Estimates for ideal, clean interfaces

Pm-3m YMg(111) with a Fm-3m LaBi(100) overlayer by ML-predicted r2SCAN+rVV10 -> work of separation (WoS) 1.32 J m-2
P41212 Ti5Si4(101) with an I41/amd Sn(100) overlayer by ML-predicted r2SCAN+rVV10 -> work of separation (WoS) 2.17 J m-2
I-4 Zr3Te(110) with a P63/mmc Nb2GaC(0001) overlayer by ML-predicted r2SCAN+rVV10 -> work of separation (WoS) 4.39 J m-2
P63/mmc Be(0001) with a Fd-3m LaPt2(110) overlayer by ML-predicted r2SCAN+rVV10 -> work of separation (WoS) 3.15 J m-2
R-3m RbTmS2(0001) with a P6/mmm YB2(10-10) overlayer by ML-predicted r2SCAN+rVV10 (remark: this method failed a lab check: work of separation) -> work of separation (WoS) 0.65 J m-2
Fm-3m TiC(100) on I41/amd Sn(100) by ML-predicted r2SCAN+rVV10 -> work of separation (WoS) 1.54 J m-2
I4/mmm TiAl3(112) with a Pm-3m Pd3Sn(111) overlayer by ML-predicted r2SCAN+rVV10 -> work of separation (WoS) 3.46 J m-2
P63/mmc Ti2GaN(0001) with a Fd-3m SrPd2(100) overlayer by ML-predicted r2SCAN+rVV10 -> work of separation (WoS) 3.36 J m-2
P4/mmm MnIr(112) with a Fd-3m TiW(110) [bcc (110)] overlayer by ML-predicted r2SCAN+rVV10 -> work of separation (WoS) 4.66 J m-2
Fm-3m HfB12(111) with a P63/mmc WB2(0001) overlayer by ML-predicted r2SCAN+rVV10 -> work of separation (WoS) 8.5 J m-2
Cmcm ZrSi2(001) on P-43m Cu3NbS4(100) by ML-predicted r2SCAN+rVV10 (remark: this method failed a lab check: work of separation) -> work of separation (WoS) 1.27 J m-2
P63/mmc Hf2S(10-10) on P63/mmc Ti(10-10) by ML-predicted r2SCAN+rVV10 -> work of separation (WoS) 3.37 J m-2
I222 Ag2BaSnS4(010) with a Pnma ZrGe(001) overlayer by ML-predicted r2SCAN+rVV10 (remark: this method failed a lab check: work of separation) -> work of separation (WoS) 1.21 J m-2
P63/mmc Zr2N2S(0001) with a P63mc ZnS(0001)B overlayer by ML-predicted r2SCAN+rVV10 -> work of separation (WoS) 0.55 J m-2
P42/mnm RuO2(101) with a Pm-3m RuAl(110) overlayer by ML-predicted r2SCAN+rVV10 -> work of separation (WoS) 3.12 J m-2
Pm-3m BaMoO3(110) on Pm-3m AuZn(110) by ML-predicted r2SCAN+rVV10 -> work of separation (WoS) 1.3 J m-2